Task: estimate the ML-r2SCAN+rVV10 result for Nd3S2I5 (Pnma).
Answer: cohesive energy (E_coh) 4.54 eV/atom